Learned estimates of DFT results for known or invented materials (not calculations)

We ran ML-r²SCAN on Co1 Ge1 Lu1 Sc2 Y1 (#107) and found that its worst-axis ρ0λ is 47.4 ×10⁻¹⁶ Ω m².

When Ru5Ga2P (Pbam) is calculated with ML-r²SCAN, the worst-axis ρ0λ is 27.7 ×10⁻¹⁶ Ω m².

We ran ML-r²SCAN on N3 Ti2 V1 (#62) and found that its worst-axis ρ0λ is 24.0 ×10⁻¹⁶ Ω m².

We ran ML-r²SCAN on Au4 Hf1 Zr2 (#166) and found that its worst-axis ρ0λ is 25.1 ×10⁻¹⁶ Ω m².

When Au1 Fe8 N2 (#12) is calculated with ML-r2SCAN+rVV10, the worst-axis ρ0λ is 23.9 ×10⁻¹⁶ Ω m².

When Ni9 V2 Zn1 (#123) is calculated with ML-r²SCAN, the worst-axis ρ0λ is 64 ×10⁻¹⁶ Ω m².

When Co1 Ga1 Ni1 V1 (#119) is calculated with ML-r²SCAN, the worst-axis ρ0λ is 23.9 ×10⁻¹⁶ Ω m².

We ran ML-r2SCAN+rVV10 on As3 Cd2 N1 Pb2 (#5) and found that its worst-axis ρ0λ is 637 ×10⁻¹⁶ Ω m².